Estimates for ideal, clean interfaces

At the estimated r²SCAN+rVV10 level, the V₃Si (100)/YZn (100) interface shows a work of separation per unit area of 3.05 J/m2.
At the estimated r²SCAN+rVV10 level, the Sn (110)/Cu₃VSe₄ (100) interface (remark: this method failed a lab check: work of separation) shows a work of separation per unit area of 0.83 J/m2.